To the reader: each result here is what a machine-learned model estimates the named functional would give, not a calculation or measurement. Some random noise has been added.

When a single Ga vacancy next to interstitial Hf in InGaAs2 (remark: all defects neutral) is treated with ML-predicted HSE06, the pairwise binding energy is about 3.90 eV.
Modelling the nearest-neighbour configuration of one C atom in place of a host O atom and one Se atom in place of a host O atom in wurtzite BeO with ML-predicted HSE06, one finds that the binding energy (energy released when two neutral defects form a neutral pair) is about 2.6 eV.
Based on ML-predicted HSE06, the defect-defect binding energy for a defect pair in monolayer MoSe2 with substitutional Mn on the Mo site next to one Ta atom in place of a host Mo atom (remark: all defects neutral) is estimated at about 0.84 eV.
The ML-predicted HSE06 prediction for the binding energy (energy released when two neutral defects form a neutral pair) of the 1NN complex of B at a site normally held by Ga with the Na interstitial in GaAs is 0.3 eV.
Next is a vacancy on the O sublattice as a nearest neighbour of Cu on the La sublattice in La2O3 (P-3m1), where ML-predicted HSE06 puts the pair binding energy (neutral charge states, negative if unbound) at about 5.1 eV.
For the nearest-neighbour configuration of interstitial Pt and S substituting for O in α-Al2O3, ML-predicted HSE06 gives the binding energy (neutral pair relative to its separate neutral parts, positive if bound) as 0.68 eV.
Evaluating the pair binding energy for the 1NN complex of a single P vacancy with an extra vanadium atom between lattice sites in zinc-blende GaP (remark: all defects neutral) with ML-predicted HSE06 gives about 2.4 eV.
